Calculated results with some random noise added

Within approximate hybrid DFT (HSE06), a complex of Li in an interstitial position and Lu replacing Hf in monoclinic hafnium oxide [P2₁/c] is found to have an association energy (Lu_Hf⁻ + Liᵢ⁺ → (Lu_Hf-Liᵢ)⁰, positive if bound) of 0.32 eV.
A complex of Hf replacing Al and C replacing O in corundum (alumina) was studied in approximate hybrid DFT (HSE06), where its association energy (C_O⁻ + Hf_Al⁺ → (C_O-Hf_Al)⁰, positive if bound) equals 1 eV.
Within approximate hybrid DFT (HSE06), B on Al's site next to Hf on Al's site in wurtzite AlN [P63mc] is found to have an association energy (neutral pair from neutral constituents, positive if bound) of 0.67 eV.
A complex of O in an interstitial position and a monovacancy in silicon-I was studied in approximate hybrid DFT (HSE06), where its association energy (Vac_Si⁻ + Oᵢ⁰ → (Vac_Si-Oᵢ)⁻, positive if bound) equals 1.76 eV.
Within approximate hybrid DFT (HSE06), a complex of Ti replacing Si and C replacing N in beta-silicon nitride is found to have an association energy (p-type limit, E_F = E_v, positive if bound) of -0.29 eV.